Surrogate-model predictions for materials that may not exist.

With ML-HSE06 on a learned potential's paths, we obtain for calcium vacancy hopping in CaBr2 (Pnma, orthorhombic) (ion charge: 2, path: the easiest) a migration energy ΔE_m of 0.88 eV.